Formula; Symmetry; System; Method; Remark; Result
SrTaF7 (strontium tantalum fluoride); P21/m; Er_Sr; ML-r2SCAN with HSE06 band edges; "further charges may be stable; 4f levels left out"; (+1/0) charge transition level above the VBM 6.42 eV
interface of KTaO3 with YGaO3, strained to SrTiO3 (001); -; -; an ML model of a dielectric-dependent hybrid + spin-orbit coupling; this method failed a lab check; conduction band lineup (YGaO3 measured from KTaO3) 2.14 eV
Ba6 Ge11 In1 Si3; Fmmm; -; ML-LDA; -; shear modulus G 28.2 GPa
non-crystalline yttrium phosphorus tin oxide (Y0.52P0.27Sn0.21O1.875); -; -; ML-r2SCAN; a learned potential made the glass; zero-frequency dielectric constant 13.3
interface of InxGa1−xAs (x = 0.6875) with MgS1−xSex (x = 0.5625), strained to GaSb (001); -; -; ML-HSE06 + spin-orbit coupling; this method failed a lab check; valence band lineup (In0.6875Ga0.3125As measured from MgS0.4375Se0.5625) 1.80 eV
orthorhombic Cu3AsS4(110) with a γ-KNO3(11-20) overlayer; -; -; ML-r2SCAN+rVV10; this method failed a lab check; work per unit area to separate the interface into two free surfaces 0.27 J/m2
Sr2CuFeO6; Fm-3m; (110) surface; ML-r2SCAN; -; surface energy per unit area 1.03 J/m2
LuCoGe (lutetium cobalt germanide); I-4; -; ML-r2SCAN; -; bulk modulus 105 GPa
Na3BeAlSi2O8; P21212; -; ML-r2SCAN; -; bulk modulus 90 GPa
trigonal HfS2(0001) with a rhombohedral RbErO2(0001) overlayer; -; -; ML-r2SCAN+rVV10; this method failed a lab check; work per unit area to separate the interface into two free surfaces 0.43 J/m2
CaTi3Be2Al3N9; P21/c; -; ML-r2SCAN; without LO-TO splitting; top zone-centre optical mode 901 1/cm
CaPTe3; P21/c; -; ML-r2SCAN+rVV10; without LO-TO splitting; top zone-centre optical mode 400 1/cm
Ge/Zn0.4375Cd0.1875Mg0.375Se on InP(001); -; -; ML-HSE06 + spin-orbit coupling; this method failed a lab check; valence band lineup (Ge measured from Zn0.4375Cd0.1875Mg0.375Se) 1.81 eV
ZrGa2 deposited on CdS(000-1); -; -; ML-r2SCAN; -; γ_int -0.14 J/m2
orthorhombic Ag3PSe4(010) with a tetragonal Bi2O2Se(101) overlayer; -; -; ML-r2SCAN+rVV10 with HSE06 band edges; -; valence band lineup (Bi2O2Se measured from Ag3PSe4) 0.24 eV
non-crystalline Te-Ge-Se (33 at.% Ge and 21 at.% Se, balance Te); -; -; ML-r2SCAN; a learned potential made the glass; zero-frequency dielectric constant 19.4